About these data: all values are estimated by a machine-learned model of the named method and are neither calculated nor measured. Some random noise has been added.

For rutile GeO2 containing an interstitial Co atom and Sb substituting for O as nearest neighbours (remark: all defects neutral), the ML-estimated HSE06 pairwise binding energy is 1.2 eV.
At the ML-estimated HSE06 level, the binding energy (drop in energy from two distant neutral defects to one neutral pair) for an interstitial Pd atom as a nearest neighbour of Be occupying one Ga site in GaP (F-43m) is 1.9 eV.
Question: For a single Y atom replacing W paired with one Mo atom adsorbed on the sheet at nearest-neighbour distance in monolayer WS2, what is the pair dissociation energy (energy needed to split the neutral pair into isolated neutral defects) in ML-estimated HSE06? Answer: 1.83 eV.
The ML-estimated r2SCAN+rVV10 work of adhesion (energy per area to part the interface into relaxed surfaces, leaving the impurity where the energy is lower) for the CuAu(101)/NaF(001) (rock salt structure) interface after the addition of 6.4 atoms of S per square nanometre (remark: this method failed a lab check: a work of adhesion's change between two substrates) is about 0.4 J/m2.
In the ML-estimated r2SCAN description of an interface holding 11.4 atoms of O per square nanometre between Ni(111) and HfO2(001) (baddeleyite structure) (remark: not checked against measurements), the work of separation after relaxation is 0.31 J/m2.
This section concerns substitutional N on the F site and a single Ca vacancy in adjacent positions in the CaF2 (Fm-3m) lattice, whose pair binding energy (energy of the isolated neutral defects minus that of the neutral pair) in ML-estimated HSE06 is 2.8 eV.
Based on ML-estimated r2SCAN+rVV10, the impurity-modified work of separation for Al3Sc(111) bonded to C49-type TiSi2(111) with 2.9 atoms of S per square nanometre in between (remark: this method has passed no lab check, and failed one on pairs that react) is estimated at 1.5 J/m².
We report the ML-estimated HSE06 neutral-state binding energy for the Au_Si substitutional defect and one W atom in an interstitial position on neighbouring sites in SiGe (F-43m) as about 0.84 eV.
ML-estimated r2SCAN | the Ta (bcc)/Ge(001) heterointerface hosting the Ag interstitial (remark: an idealized interface) | interface segregation energy (referenced to the dopant inside the semiconductor, negative if the best interface site attracts it) | about -1.8 eV
[ML-estimated HSE06] The binding energy for a single P atom replacing Si with P substituting for Si as its nearest neighbour in SiGe, ordered as zinc blende (the real alloy is random) (remark: all defects neutral) is 0.7 eV.
This section concerns a defect pair in SiGe (F-43m) with the La-on-Ge substitution next to Sn on the Ge sublattice, whose pair dissociation energy (energy needed to split the neutral pair into isolated neutral defects) in ML-estimated HSE06 is about 0.16 eV.
Result for Pd at an interstitial site held at the dopant-decorated vacancy Sb4V in Si (remark: all defects neutral), ML-estimated HSE06 level, interstitial trapping energy: 0.8 eV.
With the ML-estimated r2SCAN functional, the work of separation for In(101) on B-ended Mo2B(001) (CuAl2 structure) with 1.10 ML of C trapped beneath the film (remark: not checked against measurements) works out to 0.8 J/m2.
System: the Sc_i defect at the buried interface of ScNi2Ga-covered Si(110) (remark: an idealized interface); functional: ML-estimated r2SCAN; minimum segregation energy (interface minus semiconductor interior, at the most favourable site): about -2.5 eV.
